ML estimates for possibly hypothetical materials.

triclinic RhS2O6F2 (P-1) was studied in ML-r²SCAN+rVV10, where its estimated E_gap equals 1.4 eV.

Within ML-HSE06 with spin–orbit coupling, the Al0.5Ga0.5As/In0.625Ga0.375P heterojunction, coherently strained to (110)-oriented Ge (remark: this method failed a lab check) is found to have a ΔE_v (Al0.5Ga0.5As relative to In0.625Ga0.375P) of 0.1 eV.

SiSbP6 (R-3m) was studied in ML-r²SCAN+rVV10 (remark: without LO-TO splitting), where its highest-frequency Γ mode without LO–TO splitting equals 466 cm⁻¹.

Within ML-RPBE, an orthorhombic Ge4Os3O14(010) slab (Pmn2_1) is found to have a ΔE_O (RPBE) of 3.5 eV.

Within ML-r2SCAN meta-GGA, a tetragonal PtAl2Ge(110) slab (P4_2/mmc) is found to have an E_vac − E_F of 4.4 eV.

tetragonal Ni16Co3AmBa2O25 (P4_2/mnm) was studied in ML-r²SCAN, quasi-harmonic to first order, where its average linear CTE at 300 K (r2SCAN) equals 9 ppm/K.

1L-GaSe on a Ta (110) electrode was studied in ML-r²SCAN+rVV10 with HSE06 band edges (remark: this method failed a lab check), where its electron Schottky barrier equals 1.6 eV.

Within ML-r²SCAN+rVV10, CrB-type NiB (010) with a monazite NdPO4 (001) overlayer (remark: this method failed a lab check) is found to have an interface separation energy of 0.8 J m-2.

Within ML-r2SCAN meta-GGA, hexagonal BeHfGe (P-6m2) is found to have a shear modulus of 121 GPa.

The (0001) surface of BiAlSeO6 (P312) was studied in ML-r²SCAN+rVV10, where its ionization potential equals 5.3 eV.

tetragonal WTa4C4 (I4/m) was studied in ML-r2SCAN meta-GGA, where its unscreened plasma frequency equals 4.1 eV.

cubic Cs2PoCl6 (Fm-3m) was studied in ML-r²SCAN and r²SCAN+rVV10, where its ε(0) equals 6.3.

a monoclinic HfIn3CN3(010) slab (Pm) was studied in ML-r2SCAN meta-GGA, where its surface energy σ equals 1.4 J m-2.

Within ML-r2SCAN meta-GGA, a single gallium impurity atom in fcc Pt is found to have an enthalpy of solution from the pure element of -1.8 eV.

an orthorhombic PH4CuCl3(010) slab (Fdd2) was studied in ML-r²SCAN+rVV10, where its surface energy σ equals 0.2 J m-2.

Within ML-r2SCAN meta-GGA, a monoclinic GaInI3(110) slab (P2_1/c) is found to have an ionization potential of 5.9 eV.

Within ML-r2SCAN meta-GGA, an orthorhombic Hf3Sr4Ba2O10S2(110) slab (Cmce) is found to have an ionization potential of 4.5 eV.

amorphous Fe46Ga29B13Zr12 was studied in ML-r2SCAN meta-GGA (remark: a learned potential made the glass; the modulus is about 15% above a fully relaxed glass's), where its Young's modulus E equals 120 GPa.

Within ML-r²SCAN+rVV10 with HSE06 band edges, interstitial Ni in AgP10 (P-1) (in the growth that favours it most) (remark: further charges may be stable) is found to have a midgap formation energy of 1.2 eV.

orthorhombic Pt4Ba3Ge4 (Immm) was studied in ML-HSE06 hybrid DFT, where its estimated E_gap equals 0.0 eV.

monoclinic Pt8Pd3Ni3Mn2 (C2/m) was studied in ML-r2SCAN meta-GGA, where its formation energy from the elements equals -0.3 eV per atom.

trigonal Rh3Mg2Al (P-3m1) was studied in ML-r2SCAN meta-GGA, where its shear modulus equals 87 GPa.

Within ML-r2SCAN meta-GGA, monoclinic TaV2LiO8 (C2/m) is found to have a CBM effective mass of 1.4 m_0.

Within ML-r2SCAN meta-GGA, the (331) surface of LiMgN (F-43m) is found to have a surface energy σ of 1.4 J m-2.